Output of a DFT surrogate for known or invented materials (not first-principles results).

* La8Zn2Si (C2/m, #12): ML-r²SCAN elastic constant C33 52 GPa
* ZnCrSiO5 (P-1, #2): ML-r2SCAN+U and HSE06 ionic part of the relative permittivity 14.5
* CsKGa2I8 (R-3, #148): ML-r2SCAN+rVV10 electron effective mass in the ab plane 0.92 m₀
* Y2AgB3 (Fmmm, #69): ML-r²SCAN intensity reflection coefficient at 550 nm 39.5 %